- CdZn2Mn3Ca7Se13 (space group I-42m, #121): ML-r2SCAN+rVV10 orientation-averaged linear expansion coefficient α(300 K) 9.0 10⁻⁶/K